Calculated results with some random noise added

We ran approximate HSE06 hybrid DFT on C on O's site next to Ge on Ga's site in β-Ga2O3 (space group C2/m) (remark: the host may rearrange around C_O–Ge_Ga(+7); C_O–Ge_Ga(+7) may not be converged; C_O(+5) may not be converged) and found that its pairing energy for (C_O-Ge_Ga)^{7+} from C_O^{5+} + Ge_Ga^{+} + h⁺ (positive = bound) is -0.93 eV.

When the gallium–vacancy pair moving on the boron sublattice in zincblende BN (space group F-43m, cubic) (charge state -3) is calculated with approximate HSE06 hybrid DFT, the Em (3D) is 3.86 eV.

We ran approximate HSE06 hybrid DFT on a Lu_Hf-Sr_Hf pair in monoclinic HfO2 (remark: the host may rearrange around Lu_Hf–Sr_Hf(0); the host may rearrange around Lu_Hf–Sr_Hf(-1)) and found that its trap level Et − Ev (0/−) is 1.36 eV.

We ran approximate r2SCAN meta-GGA on migration of the sulfur interstitial in β-Si3N4 (space group P63/m, hexagonal) (charge state -2) and found that its migration energy barrier along the [0 0 1] direction is 0.06 eV.

We ran approximate HSE06 hybrid DFT on the V_C defect in 4H-SiC and found that its trap level Et − Ev (0/−) is 2.72 eV.

When a Ga_Zn-Zn_Ga pair in InGaZnO4 (indium gallium zinc oxide) (space group P2/m, monoclinic) (modeled as an ordered alloy) is calculated with approximate HSE06 hybrid DFT, the trap level Et − Ev (+/0) is 0.14 eV.

When an Al_Si-H_i pair in α-quartz SiO2 is calculated with approximate HSE06 hybrid DFT, the pairing energy for (Al_Si-H_i)^{+} from Al_Si^{0} + H_i^{+} (positive = bound) is 0.87 eV.

We ran approximate HSE06 hybrid DFT on a C_O-V_O pair in HfZrO4 (hafnium zirconium oxide) (space group Pc, monoclinic) (modeled as an ordered alloy) (remark: the host may rearrange around C_O–v_O(+8); C_O–v_O(+8) may not be converged; the host may rearrange around C_O–v_O(+6); C_O–v_O(+6) may not be converged) and found that its trap level Et − Ev (8+/6+) is 2.08 eV.

When a Cd_Ga-Mn_Ga pair in α-GaN is calculated with approximate HSE06 hybrid DFT, the trap level Et − Ev (+/0) is 1.14 eV.

When a La_Zr-Ti_Zr pair in monoclinic ZrO2 (space group P21/c, monoclinic) is calculated with approximate HSE06 hybrid DFT, the pairing energy for neutral pair from neutral constituents (positive = bound) is 0.62 eV.

When an O_N-Zn_Al pair in wurtzite AlN is calculated with approximate HSE06 hybrid DFT (remark: at or just beyond a band edge in HSE06), the trap level Et − Ev (0/2−) is 5.72 eV.

When N on P's site next to Zn on In's site in zinc-blende InP (space group F-43m) is calculated with approximate HSE06 hybrid DFT, the pairing energy for EF at midgap (positive = bound) is -0.13 eV.

When the nitrogen–vacancy pair moving on the oxygen sublattice in rutile GeO2 (space group P42/mnm, tetragonal) (charge state +1) is calculated with approximate r2SCAN meta-GGA, the Em (3D) is 2.27 eV.